{"formula": "a-Ga–Sb–Se (19 at.% Ga, 32 at.% Sb and 49 at.% Se)", "xc": "ML-DFT (r2SCAN)", "remark": "a learned potential made the glass", "static dielectric constant": 23}
{"formula": "a-Ta–Sb–Se (32 at.% Ta, 36 at.% Sb and 32 at.% Se)", "xc": "ML-DFT (r2SCAN)", "remark": "a learned potential made the glass", "static dielectric constant": 22}
{"formula": "Sm4O5", "sg": "Pbcm", "xc": "ML-r²SCAN+U", "hole mass [m_e]": 1.7}
{"formula": "fcc Au(110)/orthorhombic MgTe₂O₅(001) stack", "xc": "ML-r²SCAN+rVV10", "remark": "this method failed a lab check", "work of separation [J/m²]": 0.6}
{"formula": "largely disordered LuSn on a-HfO₂", "xc": "ML-DFT (r2SCAN)", "remark": "a learned potential made the glass; this method failed a lab check", "effective work function [eV]": 3.4}
{"formula": "amorphous boron hafnium oxide (Hf/(B+Hf) = 0.02)", "xc": "ML-DFT (r2SCAN)", "remark": "a learned potential made the glass", "static dielectric constant": 3.8}
{"formula": "F₄KNd", "sg": "Pnma, #62", "xc": "ML-DFT (r2SCAN)", "hole mass [m_e]": 12}
{"formula": "Hf₄N₅Ti₂Zr", "sg": "P6̄, #174", "xc": "ML-DFT (r2SCAN)", "shear modulus [GPa]": 141}
{"formula": "Cs₂F₆Sr", "sg": "I4/mmm, #139", "xc": "ML-DFT (r2SCAN)", "predicted band gap [eV]": 1.3}
{"formula": "CrS₄V₂", "sg": "C2/m, #12", "case": "Cr and V on each other's sites, charge: 0", "xc": "ML-DFT (r2SCAN)", "energy to exchange two nearby atoms [eV]": 0.3}
{"formula": "Ag2Tc2H3", "sg": "Pbam", "case": "(021) surface", "xc": "ML-DFT (r2SCAN)", "work function [eV]": 4.5}
{"formula": "As₆CoFe₅Li₆", "sg": "C222, #21", "xc": "ML-DFT (r2SCAN)", "plasma frequency [eV]": 0.9}
{"formula": "Te₃Tl₂Zr", "sg": "P2₁/m, #11", "case": "tellurium-on-thallium antisite defect", "xc": "ML-r²SCAN with HSE06 band edges", "remark": "further charges may be stable", "transition level above valence band (0/-1) [eV]": 0.1}
{"formula": "a-SiO₂/a-HfO₂ interface with Li–Sn oxide interlayer (cation ratio 75:25)", "xc": "ML-DFT (r2SCAN)", "remark": "a learned potential made the glass; this method failed a lab check; the HfO2 is largely crystalline", "threshold shift [V]": -0.71}
{"formula": "AlAs/In₀.₂₅Ga₀.₇₅P, pseudomorphic on Al₀.₄₃₇₅Ga₀.₅₆₂₅As(001)", "xc": "ML-HSE06 + SOC", "remark": "this method failed a lab check", "hole barrier from the first layer into the second [eV]": -0.2}
{"formula": "Mo6Re", "sg": "C2/m", "xc": "ML-DFT (r2SCAN)", "bulk modulus [GPa]": 284}
{"formula": "a-SiO₂/a-HfO₂ interface with V–Ga oxide interlayer (cation ratio 75:25)", "xc": "ML-DFT (r2SCAN)", "remark": "a learned potential made the glass; this method failed a lab check; the HfO2 is largely crystalline", "threshold shift [V]": -0.11}
{"formula": "Ga₂Mn₅O₂", "sg": "R3̄m, #166", "case": "(011̄8) face", "xc": "ML-DFT (r2SCAN)", "surface energy [J/m²]": 1.0}
{"formula": "a-Nb–Ge (54 at.% Nb and 46 at.% Ge)", "xc": "ML-r²SCAN+rVV10", "remark": "a learned potential made the glass", "formation energy [eV/atom]": -0.2}
{"formula": "Be₂CaN₁₀OP₄Y₂", "sg": "Cmm2, #35", "xc": "ML-DFT (r2SCAN)", "remark": "without LO-TO splitting", "highest zone-center phonon frequency [cm⁻¹]": 1156}
{"formula": "C₁₂H₁₀CuN₂O₈", "sg": "P1̄, #2", "xc": "ML-PBE0", "predicted band gap [eV]": 4.4}
{"formula": "Mn₂Se₇Y₂", "sg": "Fd3̄m, #227", "xc": "ML-r²SCAN+rVV10", "bulk modulus [GPa]": 70}
{"formula": "LaLuO₆Sb₂", "sg": "Cc, #9", "case": "(010) face", "xc": "ML-DFT (r2SCAN)", "ionization potential [eV]": 5.4}
{"formula": "In0.6875Ga0.3125As0.8125Sb0.1875/In0.9375Ga0.0625As on GaSb(001)", "xc": "ML-HSE06 + SOC", "remark": "this method failed a lab check", "hole barrier from the first layer into the second [eV]": 0.2}